Estimated by a model fitted to DFT

formula & space group & case & functional & remark & result \\
\hline
monoclinic HfO2 & - & indium in place of one hafnium atom beside a B_Hf substitution & surrogate HSE06 & shallow levels aren't counted & (0/-2) level measured from the valence band maximum 1.38 eV \\
anatase TiO2 & - & C on the Ti site next to a Li atom occupying a Ti site & ML-HSE06 & shallow levels aren't counted & -1/-3 level relative to the VBM 1.66 eV \\
zinc-blende ZnSe & - & Li-on-Zn substitution as a nearest neighbour of the Cr_i defect & surrogate HSE06 & shallow levels aren't counted & transition level above valence band (+1/0) 1.03 eV \\
HfSiO4 & I41/amd & substitutional Sc on the Hf site adjacent to O at a site normally held by Hf & ML-HSE06 & shallow levels aren't counted & location of ε(+2/+1) above the valence band edge 0.15 eV \\
zinc-blende GaAs & - & nearest-neighbour pair of W on the Ga sublattice and Zn occupying one Ga site & surrogate HSE06 & shallow levels aren't counted & 0/-1 thermodynamic level (from VBM) 1.27 eV \\
α-Al2O3 & - & Ge-on-Al substitution in the first coordination shell of interstitial Mn & ML-estimated HSE06 & shallow levels aren't counted & +1/0 level, VBM-referenced 4.76 eV \\
HfZrO4 & Pc & As-on-Hf substitution with one Y atom in place of a host Zr atom as its nearest neighbour, an ordered alloy & ML-estimated HSE06 & shallow levels aren't counted & 0/-2 ionization level above the VBM 3.6 eV \\
α-quartz SiO2 & - & Zn on Si's site next to interstitial Na & surrogate HSE06 & shallow levels aren't counted & transition level above valence band (0/-1) 1.74 eV \\
2H-MoS2 & - & Te on S's site next to a vacancy of S & ML-predicted HSE06 & shallow levels aren't counted & transition level above valence band (0/-1) 0.7 eV \\
beta-Ga2O3 & C2/m & interstitial Ga next to interstitial K & ML-HSE06 & shallow levels aren't counted & thermodynamic charge transition level (+4/+2) from the valence band 3.21 eV \\
monoclinic ZrO2 & - & nearest-neighbour pair of Zn substituting for Zr and one Ni atom in place of a host Zr atom & ML-estimated HSE06 & shallow levels aren't counted & location of ε(-3/-4) above the valence band edge 2.13 eV \\
zinc-blende GaSb & - & F_Sb-C_i pair & surrogate HSE06 & shallow levels aren't counted & thermodynamic +2/0 level above the valence band 0.05 eV \\